# Machine-learning estimates for materials that may not exist (not first-principles results)

Crystal; Space group; Case; Theory; Remark; Result
Ga3BAs4; I-42m; -; ML-r²SCAN; -; static relative permittivity 13.3
TaIr3 on Ga2AsP(001); -; -; ML-r²SCAN; -; interfacial energy per unit area (γ_int) 1.16 J/m2
CsLiCu2S4; I-42m; -; ML-r2SCAN+rVV10; -; ΔE_f -0.61 eV/atom
SrCaCo; C2/m; (11-1)-oriented surface; ML-r2SCAN+rVV10; -; work function Φ 2.62 eV
Si3Ag6Ge5TeS15; Cm; -; ML-HSE06 with spin-orbit coupling; -; estimated E_g 2.07 eV
film of CsCl-type YbPd (110) on fcc Cu (110), fit 2; -; -; ML-r2SCAN+rVV10; this method failed a lab check; work of separation (WoS) 2.72 J/m2
SrZr(PO4)2; P-1; lanthanum atom occupying a strontium lattice site (La_Sr), in the growth environment that most promotes this defect; ML-r2SCAN with HSE06 band edges; further charges may be stable; defect formation energy at mid-gap -0.35 eV
cubic Ti2C (100) contact on hexagonal LiO (10-10); -; -; ML-r2SCAN+rVV10 with HSE06 band edges; this method failed a lab check; Schottky barrier height for electrons 1.96 eV